1. Be2Bi3F13 (Pbam), interstitial F (F_i), growth conditions most conducive to defect formation: ML-r2SCAN with HSE06 band edges (remark: further charges may be stable) formation energy with Fermi level in mid gap -0.40 eV
2. Sb16Se21S3 (P-1), Cu on the Sb site (CuSb): an ML model of the study of a defect (r2SCAN+rVV10, against HSE06's band edges, with one trapped carrier's self-interaction removed) (remark: further charges may be stable) defect's formation energy in mid-gap, under the growth that favours it 0.49 eV
3. Bi2S2Se (R-3m), vacant S site (VS), growth conditions most conducive to defect formation: ML-r2SCAN+rVV10 with HSE06 band edges (remark: further charges may be stable) formation energy with Fermi level in mid gap 0.26 eV
4. Ag2SnTeS2 (Imm2), Fe on the Sn site (FeSn), growth conditions most conducive to defect formation: ML-r2SCAN+rVV10 with HSE06 band edges (remark: further charges may be stable) formation energy with Fermi level in mid gap 0.86 eV
5. Ba3La4O9 (R3), Li interstitial (Li_i): an ML model of the study of a defect (r2SCAN, against HSE06's band edges) (remark: further charges may be stable) defect's formation energy in mid-gap, under the growth that favours it -0.75 eV
6. Cu2SrGeSe4 (Pm, monoclinic), neodymium incorporated on the copper sublattice, in the growth limit that most favours this defect: ML-r2SCAN with HSE06 band edges (remark: further charges may be stable) formation energy with Fermi level in mid gap 2.53 eV
7. magnesium telluride (P63/mmc), F on the Te site (FTe), growth conditions most conducive to defect formation: ML-r2SCAN+rVV10 with HSE06 band edges (remark: further charges may be stable) formation energy with Fermi level in mid gap 0.86 eV
8. Ra3V2O8 (R-3m), Ti on V's site, in the growth that favours it most: ML-r2SCAN with HSE06 band edges (remark: further charges may be stable) formation energy with Fermi level in mid gap 0.20 eV
9. Na2MgSnSe4 (I-42m), vacant Mg site (VMg), growth conditions most conducive to defect formation: ML-r2SCAN with HSE06 band edges (remark: further charges may be stable) formation energy with Fermi level in mid gap 1.07 eV
10. MgCdGe2As4 (I-4), interstitial H: an ML model of the study of a defect (r2SCAN+rVV10, against HSE06's band edges) (remark: further charges may be stable) defect's formation energy in mid-gap, under the growth that favours it 1.49 eV
11. ZnAlAsSe (R3m), Mg on the Al site (MgAl), growth conditions most conducive to defect formation: ML-r2SCAN with HSE06 band edges (remark: further charges may be stable) formation energy with Fermi level in mid gap 0.77 eV
12. YGa3O6 (Ibam), Tm on the Y site (TmY), growth conditions most conducive to defect formation: ML-r2SCAN with HSE06 band edges (remark: further charges may be stable) formation energy with Fermi level in mid gap 0.11 eV
13. BeCN2 (P21/c), interstitial Ne: an ML model of the study of a defect (r2SCAN, against HSE06's band edges) (remark: further charges may be stable) defect's formation energy in mid-gap, under the growth that favours it 3.36 eV
14. Sc3GaN4 (P2/m), Cu interstitial (Cu_i): an ML model of the study of a defect (r2SCAN, against HSE06's band edges) (remark: further charges may be stable) defect's formation energy in mid-gap, under the growth that favours it 2.88 eV
15. HfTiO4 (I41/a), interstitial Ti, in the growth that favours it most: ML-r2SCAN with HSE06 band edges (remark: further charges may be stable) formation energy with Fermi level in mid gap -1.13 eV
16. gallium(III) oxide (C2/m), Fe on the Ga site (FeGa), growth conditions most conducive to defect formation: ML-r2SCAN with HSE06 band edges (remark: further charges may be stable) formation energy with Fermi level in mid gap 0.28 eV